Approximate values from a learned model for known or invented materials:

Calculations on BaPbS2 (space group #26) with ML-HSE06 yield an electronic permittivity of 7.02.
With ML-r2SCAN+rVV10, we obtain for a film of perovskite NdScO3 (001) on cubic SrTiO3 (100) (remark: this method failed a lab check) a work of separation of 2.31 J/m².
Calculations on the (01-11) surface plane of CdP2SeSnZn (space group #156) with ML-r2SCAN+rVV10 yield a surface energy of 0.74 J/m2.
Calculations on C24H26N4S2 (space group #2) with ML-r2SCAN+rVV10 yield a hole mass of 7.3 m_e.
Calculations on the (110) surface of Ca3Ti2O7 (space group Cmc21) (from the bulk band edges) with ML-r2SCAN yield an ionization energy of 6.23 eV.
With ML-r2SCAN, we obtain for InS2Cl2F5 (space group P1) a mean electron mass of 2.9 m_e.
With ML-r2SCAN, we obtain for the point defect V_Sb^× in GaSb2Sc (space group #62) (Sb-rich limit) a defect formation energy of 1.37 eV.
With ML-r2SCAN+U, we obtain for F12MgSn4Zn (space group #70) a hole mass of 3.6 m_e.